Surrogate-model predictions

Q: What does ML-estimated r2SCAN+rVV10 give for Pnnm NiSb2(010) on P21 HfZrO4(102) [ferroelectric hafnia (210)] (remark: this method failed a lab check: work of separation)?
A: The work of separation per unit area is 0.62 J m⁻².

Task: estimate the ML-estimated r2SCAN+rVV10 result for BaTe3 (100) on a SrMg2As2 (10-11) substrate.
Answer: work of separation per unit area 0.55 J m⁻²

Task: estimate the ML-estimated r2SCAN+rVV10 result for LaMg (110) on a NiS (02-21) substrate.
Answer: work of separation per unit area 3.02 J m⁻²

Task: estimate the ML-estimated r2SCAN+rVV10 result for P-3m1 Tm2O2S(0001) on P-31m Li2ZrF6(10-11).
Answer: work of separation per unit area 0.68 J m⁻²

Task: estimate the ML-estimated r2SCAN+rVV10 result for Cr3C (010) on a TaN (10-10) (P-62m) substrate.
Answer: work of separation per unit area 5.19 J m⁻²

Task: estimate the ML-estimated r2SCAN+rVV10 result for a film of Os (0001) on SrMoO4 (112) (remark: this method failed a lab check: a work of adhesion's change between two substrates).
Answer: interface separation energy 0.9 J m⁻²

Q: What does ML-estimated r2SCAN+rVV10 give for Ru2Si (001) on a BaMoO3 (100) substrate?
A: The work of separation per unit area is 2.25 J m⁻².

Task: estimate the ML-estimated r2SCAN+rVV10 result for LaRh (010) on a ZrNi3 (10-10) substrate.
Answer: work of separation per unit area 2.74 J m⁻²

Task: estimate the ML-estimated r2SCAN+rVV10 result for Ta (111) on a GaAs (111)B substrate (remark: this method failed a lab check: work of separation).
Answer: work of separation per unit area 3.62 J m⁻²

Task: estimate the ML-estimated r2SCAN+rVV10 result for a film of Ga (010) on YTaO4 (010) (remark: this method failed a lab check: a work of adhesion's change between two substrates).
Answer: interface separation energy 0.66 J m⁻²

Q: What does ML-estimated r2SCAN+rVV10 give for I-4 Ti3Ge(110) on Cmcm ScGe2(010)?
A: The work of separation per unit area is 2.97 J m⁻².

Q: What does ML-estimated r2SCAN+rVV10 give for ThGe (100) on an AcOBr (001) substrate (remark: this method failed a lab check: work of separation)?
A: The work of separation per unit area is 0.6 J m⁻².

Q: What does ML-estimated r2SCAN+rVV10 give for ZrB2 (10-11) on a SnO2 (101) substrate (remark: this method failed a lab check: work of separation)?
A: The work of separation per unit area is 3.24 J m⁻².

Task: estimate the ML-estimated r2SCAN+rVV10 result for LiOH (001) on a rhombohedral Ga2O3 (0001) substrate.
Answer: work of separation per unit area 0.8 J m⁻²

Q: What does ML-estimated r2SCAN+rVV10 give for P63/mmc Tb(10-11) on Pna21 ZnGeN2(100) (remark: this method failed a lab check: work of separation)?
A: The work of separation per unit area is 3.21 J m⁻².

Q: What does ML-estimated r2SCAN+rVV10 give for RuAl (110) on a PbF2 (111) substrate (remark: this method failed a lab check: work of separation)?
A: The work of separation per unit area is 0.88 J m⁻².